Estimates from a network trained on simulations:

Q: What does ML-DFT (r2SCAN) give for amorphous Ga69Si31 oxide (remark: a learned potential made the glass)?
A: The low-frequency dielectric constant is 8.

Task: estimate the ML-DFT (r2SCAN) result for amorphous S$_{0.37}$Sb$_{0.32}$Te$_{0.31}$ (remark: a learned potential made the glass).
Answer: low-frequency dielectric constant 32

Q: What does ML-DFT (r2SCAN) give for amorphous W$_{0.83}$Ge$_{0.17}$O$_{x}$ (remark: a learned potential made the glass)?
A: The low-frequency dielectric constant is 10.

Q: What does ML-DFT (r2SCAN) give for amorphous LaBO$_{x}$ (La:B = 50:50) (remark: a learned potential made the glass)?
A: The low-frequency dielectric constant is 15.